Sc2N (space group Fd-3m), (100) surface by ML-RPBE => RPBE-calculated nitrogen adsorption energy ΔE_N* -3.54 eV
Ac3InS6 (space group Cmc21), vacancy-mediated indium self-diffusion, ion charge: 3, path: the easiest by ML-HSE06 on a learned potential's paths => migration energy barrier 1.28 eV